None of the values below was calculated or measured; each is a machine-learned estimate of what the named method would yield. Some random noise has been added.

[estimated HSE06] The Eb (neutral pair from neutral constituents, positive = bound) for B on Ge's site next to interstitial Li in diamond-cubic Ge (Fd-3m) is 1.09 eV.
With estimated HSE06, the E_bind (neutral defects, > 0 is attractive) for the S-Re pair (S_{P}–Re_{In}) in ZB indium phosphide is about 0.3 eV.
With exchange and correlation described by estimated HSE06, the binding energy (neutral defects, energy released on pairing) for the (Ga_Ge–Al_i) defect complex in diamond-cubic germanium is 1.6 eV.
The estimated HSE06 functional places the association energy for neutral defects (positive if bound) for a nearest-neighbor Cr(Hf)–Va(Hf) pair in o-hafnium oxide (Pca21, #29) at 2.03 eV.
In this work, the relaxed work of separation (impurity left on the energetically preferred surface) for the Al(001)/C54-structured TiSi2(111) boundary decorated with C at a coverage of 0.81 ML (remark: this method has passed no lab check, and failed one on pairs that react) at the estimated r2SCAN+rVV10 level is 1.34 J/m^2.
The binding energy (positive if they attract) (between neutral defects) obtained with estimated HSE06 for a C–Ni defect pair (C_i–Ni_i) in zirconium orthosilicate (ZrSiO4) (I41/amd, tetragonal) is 4.1 eV.
